Output of a DFT surrogate for real and hypothetical materials (not calculations)

With ML-r2SCAN shifted to the HSE06 gap, we obtain for NaZnH<sub>13</sub>O<sub>12</sub> (P2<sub>1</sub>/c, No. 14) a Abbe number of 73.
Calculations on Na<sub>2</sub>NiTiO<sub>4</sub> (I-4, No. 82) with ML-r2SCAN shifted to the HSE06 gap yield a Abbe number of 28.3.
With ML-r2SCAN+U shifted to the HSE06 gap, we obtain for BaBi<sub>3</sub>Fe<sub>3</sub>SnO<sub>12</sub> (R3, No. 146) a Abbe number of 16.6.
With ML-r2SCAN shifted to the HSE06 gap, we obtain for Mn<sub>2</sub>(TeO<sub>3</sub>)<sub>3</sub> (P2<sub>1</sub>2<sub>1</sub>2<sub>1</sub>, No. 19) a Abbe number of 19.0.
Calculations on CdCa(O<sub>2</sub>)<sub>2</sub> (P-1, No. 2) with ML-r2SCAN shifted to the HSE06 gap yield a Abbe number of 34.1.
With ML-r2SCAN shifted to the HSE06 gap, we obtain for NaSr<sub>2</sub>BPtO<sub>6</sub> (P2<sub>1</sub>/m, No. 11) a Abbe number of 29.2.
With ML-r2SCAN+U+rVV10 shifted to the HSE06 gap, we obtain for C<sub>5</sub>H<sub>6</sub>N<sub>2</sub>MgGa<sub>6</sub> (P-1, No. 2) a Abbe number of 15.0.
With ML-r2SCAN+rVV10 shifted to the HSE06 gap, we obtain for Ba<sub>3</sub>HgCl<sub>2</sub>O<sub>3</sub> (R3, No. 146) a Abbe number of 28.7.